Estimates from a network trained on simulations for known or invented materials (not first-principles results):

1. MnCoGe4 in I4/mcm: ML-r2SCAN resistivity times mean free path along worst axis 52 ×10⁻¹⁶ Ω m²
2. cesium fluorosulfinate in P2_1/m, #11: ML-r2SCAN+rVV10 Young's modulus 21 GPa
3. LaCoMo2P3O15 in C2/c: ML-r2SCAN+U distance to the next conduction band of its spin 0.0 eV
4. ScCr14Si9Au7C7 in P21/m: ML-r2SCAN estimated band gap with spin-orbit coupling 0.0 eV